* β-Al₀.₇₅In₀.₂₅GaO₃/β-Al₀.₇₅In₀.₅Ga₀.₇₅O₃ interface, (2̄01) orientation, at the in-plane lattice constant of β-Al₀.₂₅In₀.₂₅Ga₁.₅O₃: an ML model of a dielectric-dependent hybrid + SOC (remark: this method failed a lab check) hole barrier from the first layer into the second -0.22 eV
* SrTiO₃/Sr₀.₅Pb₀.₅Sn₀.₅Ti₀.₅O₃ interface, (001) orientation, at the in-plane lattice constant of LSAT: an ML model of a dielectric-dependent hybrid + SOC (remark: this method failed a lab check) hole barrier from the first layer into the second -0.69 eV
* β-Al₀.₅In₀.₅GaO₃/β-Al₀.₂₅In₀.₅Ga₁.₂₅O₃ interface, (2̄01) orientation, at the in-plane lattice constant of β-In₀.₂₅Ga₁.₇₅O₃: an ML model of a dielectric-dependent hybrid + SOC (remark: this method failed a lab check) hole barrier from the first layer into the second 0.03 eV
* β-Al₀.₇₅In₀.₂₅GaO₃/β-Al₁.₂₅In₀.₂₅Ga₀.₅O₃ interface, (010) orientation, at the in-plane lattice constant of β-Al₀.₅In₀.₅GaO₃: an ML model of a dielectric-dependent hybrid + SOC (remark: this method failed a lab check) hole barrier from the first layer into the second 0.17 eV